Task: estimate the ML-r2SCAN meta-GGA result for the (100) facet of tetragonal TiTa2C (P4/nmm, #129).
Answer: electron work function 3.94 eV

Q: What does ML-HSE06 hybrid DFT give for the point defect Co_Si in orthorhombic NiSi3P4 (Pmc21, #26) (remark: further charges may be stable)?
A: The trap level Et − Ev (0/-1) is 0.23 eV.